A fitted model's guesses for materials that may not exist (not calculations).

ML-r²SCAN with HSE06 band edges predicts that interstitial Ca in Sc2Se3 in Fddd (remark: further charges may be stable) has a (+/0) CTL above the VBM of 1.44 eV.

ML-HSE06 hybrid DFT gives interstitial O in TiBeCdAs2O9 in P2_1 (remark: further charges may be stable) a (+/0) CTL above the VBM of 1.64 eV.

ML-r2SCAN meta-GGA gives a dilute In solute in Nb in Im-3m a ΔH_sol (elemental solute reference) of -0.33 eV.

ML-HSE06 hybrid DFT predicts that Cr at the Zn position in ordered ZnTe0.75Se0.25 in P-43m (remark: further charges may be stable) has a (0/-) CTL above the VBM of 1.37 eV.

ML-r2SCAN meta-GGA predicts that a dilute Mn solute in Au in Fm-3m has a ΔH_sol (elemental solute reference) of -0.88 eV.

ML-r2SCAN meta-GGA gives CaNaScPoS2 in Cmcm a hole effective mass m_p* of 0.42 m_e.

ML-r²SCAN+U gives AuGe2O6 in C2/m (for T = 300 K) an isotope-pure lattice thermal conductivity (LTC) of 27.0 W/m-K.

ML-r2SCAN meta-GGA predicts that ScHfAsS2 in R-3m has a bulk elastic modulus of 31.3 GPa.

ML-r²SCAN+U gives Mn4B2W6O25 in P-3 an average electron effective mass of 7.0 m_e.

ML-r²SCAN with HSE06's shift predicts that amorphous Ta51Si11Te38 (remark: a learned potential made the glass; this method failed a lab check) has an estimated optical gap E_opt from Tauc extrapolation of 1.94 eV.

ML-r2SCAN meta-GGA gives Sr2ScB6 in Pbam an estimated energy gap of 0.00 eV.

an ML model of a dielectric-dependent hybrid + SOC predicts that the lead metastannate/barium titanate heterojunction, pseudomorphic on SrHf0.75Sn0.25O3(001) (remark: this method failed a lab check) has a valence band offset (PbSnO3 relative to BaTiO3) of 0.19 eV.

ML-r²SCAN+rVV10 gives amorphous gallium-tantalum-antimony-tellurium (47 at.% Ga, 26 at.% Ta, 17 at.% Sb and 10 at.% Te) (remark: a learned potential made the glass) a mass density (ρ) of 8.62 g cm⁻³.

ML-r2SCAN meta-GGA predicts that a-W14.8Hf13.6O71.6 (remark: a learned potential made the glass) has a static dielectric constant of 12.3.

ML-r²SCAN+rVV10 predicts that a-In24.5Zn8.2W3.9Sn2.3O61.2 (remark: a learned potential made the glass) has a Young's modulus of 100 GPa.

ML-r²SCAN+rVV10 with HSE06 band edges gives gallium selenide monolayer supported on tungsten(110) (remark: this method failed a lab check) an electron injection barrier of 1.14 eV.